orthorhombic Zn₂Ni₂Ge (Immm, #71) by ML-r²SCAN => modulus of rigidity 53 GPa
ScGa3W4N12 (Pca21) by ML-r²SCAN => static dielectric constant κ 15